These calculated values have been blurred a little, so none is exact

## ferroelectric orthorhombic HfO2, complex of Ta at a site normally held by Hf and Si substituting for Hf at nearest-neighbour separation
approximate HSE06 results
Fermi-level-dependent binding energy at mid-gap: 0.75 eV

## wurtzite AlN in P63mc, yttrium in place of one aluminum atom paired with a missing nitrogen atom
approximate HSE06 results
fixed-charge binding energy (q = -1): 1.98 eV

## silicon, nearest-neighbour configuration of one C atom in place of a host Si atom and an extra Cl atom between lattice sites
approximate HSE06 results
binding energy of the +1 complex: 0.23 eV

## monoclinic ZrO2, complex of Ge at a Zr site and a Ge_Zr substitution
approximate HSE06 results
(0/-2) level measured from the valence band maximum: 3.48 eV